Estimates for ideal, clean interfaces

* cubic Ho<sub>2</sub>O<sub>3</sub> (110) with a cubic NdZn (110) overlayer: ML-r2SCAN+rVV10 (remark: this method failed a lab check: work of separation) work of separation 1.91 J/m^2
* tetragonal Co<sub>2</sub>B (110) with a hexagonal TaB<sub>2</sub> (10-12) overlayer: ML-r2SCAN+rVV10 work of separation 4.1 J/m^2
* Cu (111) coating on NbN (110): ML-r2SCAN+rVV10 (remark: this method has passed no lab check, and failed one on pairs that react) work of separation 2.95 J/m^2
* cubic CaF<sub>2</sub> (110) with a cubic Ac (100) overlayer: ML-r2SCAN+rVV10 (remark: this method failed a lab check: work of separation) work of separation 0.67 J/m^2
* orthorhombic Sr<sub>2</sub>Ge (100) with a hexagonal TaB<sub>2</sub> (0001) overlayer: ML-r2SCAN+rVV10 (remark: this method failed a lab check: work of separation) work of separation 1.67 J/m^2
* orthorhombic BaPd (010) with a tetragonal Ni<sub>3</sub>P (110) overlayer: ML-r2SCAN+rVV10 work of separation 1.5 J/m^2
* Ta (110) coating on YVO<sub>4</sub> (110): ML-r2SCAN+rVV10 (remark: this method failed a lab check: a work of adhesion's change between two substrates) work of separation 2.09 J/m^2
* Fd-3m LuRh2(110) on P4/mmm PdHg(110): ML-r2SCAN+rVV10 work of separation 2.71 J/m^2
* cubic CoSi<sub>2</sub> (110) with a tetragonal TaNi<sub>2</sub> (110) overlayer: ML-r2SCAN+rVV10 work of separation 4.47 J/m^2
* hexagonal NiSb (10-11) with a hexagonal Ho (10-10) overlayer: ML-r2SCAN+rVV10 work of separation 3.35 J/m^2
* Bi(0001) on PbO(001) (litharge structure): ML-r2SCAN+rVV10 (remark: this method failed a lab check: a work of adhesion's change between two substrates) work of separation 0.31 J/m^2
* Fm-3m ScSe(100) on P6/mmm HfB2(11-20): ML-r2SCAN+rVV10 work of separation 2.37 J/m^2
* orthorhombic TiSi (001) with a tetragonal Ir<sub>3</sub>Si (110) overlayer: ML-r2SCAN+rVV10 work of separation 5 J/m^2
* Sn(100) on ScPO4(100) (zircon structure): ML-r2SCAN+rVV10 (remark: this method failed a lab check: a work of adhesion's change between two substrates) work of separation 0.4 J/m^2
* trigonal Er<sub>2</sub>O<sub>2</sub>Se (0001) with a hexagonal Sc<sub>5</sub>Ge<sub>3</sub> (0001) overlayer: ML-r2SCAN+rVV10 (remark: this method failed a lab check: work of separation) work of separation 1.95 J/m^2
* Cu<sub>3</sub>Au (111) coating on Li-terminated LiAlO<sub>2</sub> (101): ML-r2SCAN+rVV10 (remark: this method failed a lab check: a work of adhesion's change between two substrates) work of separation 0.64 J/m^2
* Fm-3m ErAs(100) on P-3m1 Ag2F(01-11): ML-r2SCAN+rVV10 work of separation 1.54 J/m^2
* cubic VH<sub>2</sub> (111) with an orthorhombic V<sub>2</sub>B<sub>3</sub> (010) overlayer: ML-r2SCAN+rVV10 work of separation 3.74 J/m^2
* hexagonal CdSe (10-10) with an orthorhombic ZrGe (010) overlayer: ML-r2SCAN+rVV10 (remark: this method failed a lab check: work of separation) work of separation 1.12 J/m^2
* cubic Mo<sub>3</sub>Ge (111) with an orthorhombic Mo<sub>2</sub>C (101) overlayer: ML-r2SCAN+rVV10 work of separation 5.08 J/m^2
* orthorhombic FeAl<sub>6</sub> (111) with a tetragonal V<sub>5</sub>Si<sub>3</sub> (110) overlayer: ML-r2SCAN+rVV10 work of separation 3.55 J/m^2
* La (111) coating on rutile-structured TiO<sub>2</sub> (101): ML-r2SCAN+rVV10 (remark: this method failed a lab check: a work of adhesion's change between two substrates) work of separation 2.17 J/m^2
* orthorhombic Ba<sub>2</sub>ZnAs<sub>2</sub> (010) with a cubic Pt (111) overlayer: ML-r2SCAN+rVV10 (remark: this method failed a lab check: work of separation) work of separation 1.88 J/m^2
* orthorhombic Cs<sub>2</sub>P<sub>3</sub> (001) with a cubic ScNi<sub>2</sub> (100) overlayer: ML-r2SCAN+rVV10 (remark: this method failed a lab check: work of separation) work of separation 0.59 J/m^2